Surrogate-model predictions

* monoclinic HfO$_{2}$, tin–nitrogen defect pair (Sn$_{Hf}$–N$_{i}$): ML-hybrid DFT (HSE06) (remark: shallow levels aren't counted) charge-state transition level (+/-) under the CBM 3.13 eV
* alpha-quartz SiO2 [P3221], Mg on Si's site next to a vacancy of Si: ML-estimated hybrid DFT (HSE06) (remark: shallow levels aren't counted) charge-state transition level (-/2-) under the CBM 4.08 eV